Machine-learning estimates for materials that may not exist (not first-principles results):

Calculations on Al0.5Si0.5O0.39N0.91 on an InGaAs2 substrate with ML-r²SCAN with hybrid band edges (remark: a learned potential made the glass; this method failed a lab check) yield a conduction band offset (insulator minus the semiconductor) of 2.85 eV.
Calculations on P4/nmm WO3(001) on Fm-3m CaO(100) with ML-r²SCAN+rVV10 (remark: this method failed a lab check) yield a W_sep of 0.43 J/m^2.
With ML-r²SCAN+rVV10, we obtain for orthorhombic NbLiRb2Se4 (Fddd) a bulk modulus K of 17.1 GPa.
With ML-r²SCAN, we obtain for the (112) tetragonal ordered Mg0.5Zn0.5Se surface (P-4m2) a γ_surf of 0.48 J/m^2.
Calculations on a-Si0.77Mg0.16Zn0.07O0.29N0.98 with ML-r²SCAN (remark: a learned potential made the glass) yield a low-frequency dielectric constant of 9.0.
With ML-r²SCAN, we obtain for PtSi on Ge(111) an interface energy E_int of 0.57 J/m^2.
With ML-r²SCAN with HSE06 band edges, we obtain for Ni on V's site in Ag2VO2(AsO4) (P-1) (in the growth that favours it most) (remark: further charges may be stable) a formation energy with the Fermi level at midgap of 3.07 eV.
Calculations on the (1-13) triclinic Fe2Ni7O10 surface (P-1) with ML-r²SCAN+U yield an E_vac − E_VBM of 5.18 eV.
With ML-r²SCAN+rVV10, we obtain for F-43m TaRuSb(110) on I-42d CuInS2(101) (remark: this method failed a lab check) a W_sep of 1.81 J/m^2.
Calculations on rhombohedral TlK2SbCl6 (R3) with ML-r²SCAN+rVV10 yield an estimated band gap of 3.06 eV.
With ML-HSE, we obtain for the (001) surface of Sr3SnBr4F4 (P4mm) (from the bulk band edges) an E_vac − E_VBM of 7.13 eV.
With ML-r²SCAN, we obtain for Ba2RhTaO6 (P63/mmc) (at 300 K) an isotopically pure κph of 5.3 W m⁻¹ K⁻¹.
With ML-r²SCAN, we obtain for rhombohedral NiCo2N6 (R3m) a shear modulus μ of 69 GPa.
With ML-r²SCAN+rVV10 with HSE06 band edges, we obtain for trigonal GeO2(10-11) with a hexagonal Mg(0001) overlayer (remark: this method failed a lab check) an electron Schottky barrier of 0.11 eV.
Calculations on rhombohedral Bi3Hf2Y3O12 (R-3) with ML-HSE yield a high-frequency relative permittivity of 5.42.
Calculations on the point defect Vac_S in monoclinic ordered AgGaSe1.5S0.5 (C2) with ML-r²SCAN with HSE06 band edges (remark: further charges may be stable) yield an ε(0/1-) − Ev of 1.41 eV.
Calculations on CaLaAlO4 (I4mm) with ML-r²SCAN (remark: without LO-TO splitting) yield a highest optical phonon frequency at Γ of 693 1/cm.
Calculations on the (211) orthorhombic Os7Mo4NiMg4 surface (Immm) with ML-r²SCAN+rVV10 yield a work function φ of 4.36 eV.
With ML-r²SCAN+rVV10, we obtain for a-ZnO-ZrO2-TeO2-La2O3 (molar ratio 44.4:27.3:27.3:1) (remark: a learned potential made the glass) a density of 5.52 g/cm3.
With ML-r²SCAN+rVV10, we obtain for C11H11F5O3Se (P-1) a me* of 6.6 m₀.
With ML-r²SCAN+U, we obtain for VSi2B2O8 (P-3) a shear modulus μ of 93 GPa.
With ML-r²SCAN, we obtain for Y7Si3Os9Rh7 (P1) a formation enthalpy of -0.59 eV atom⁻¹.
With ML-r²SCAN, we obtain for one copper and one manganese atom with their lattice sites swapped in cubic Cu7Mn (Fm-3m) (charge: 0) an E_f (close antisite pair) of -0.23 eV.
With ML-r²SCAN with HSE06 band edges, we obtain for the point defect Vac_O in tetragonal Li2La2O2TeS (P4mm) (defect formation energy minimized over growth conditions) (remark: further charges may be stable) a formation energy with the Fermi level at midgap of 0.24 eV.
With ML-r²SCAN, we obtain for hexagonal V2ScN3 (P63/mcm) an estimated band gap of 0.00 eV.
With ML-r²SCAN, we obtain for tetragonal GaCoFe2 (P4/nmm) a ħω_p of 5.76 eV.
Calculations on amorphous Fe58B28Si14 with ML-r²SCAN (remark: a learned potential made the glass) yield a density of 6.61 g/cm3.
With ML-r²SCAN with HSE06 band edges, we obtain for the point defect H_i in monoclinic CaSiO3 (P21/c) (remark: further charges may be stable) an ε(1+/0) − Ev of 4.53 eV.
With ML-r²SCAN+rVV10, we obtain for I41md NbP(101) on Pm-3m BaNbO3(111) (remark: this method failed a lab check) a W_sep of 3.29 J/m^2.
With ML-r²SCAN+rVV10, we obtain for glassy SiAlBON (23.2 at.% Si, 10.7 at.% Al, 4.2 at.% B, 48.3 at.% O and 13.6 at.% N) (remark: a learned potential made the glass) an energy of formation from the elements of -2.49 eV atom⁻¹.
With ML-r²SCAN+rVV10, we obtain for hexagonal Na3Sb(10-10)/orthorhombic Ca2SiO4(010) (remark: this method failed a lab check) a W_sep of 0.91 J/m^2.
With ML-r²SCAN+rVV10 with HSE06 band edges, we obtain for monolayer α-In2Se3 (octahedral In down) on NbN(100) (remark: this method failed a lab check) an electron Schottky barrier of -0.41 eV.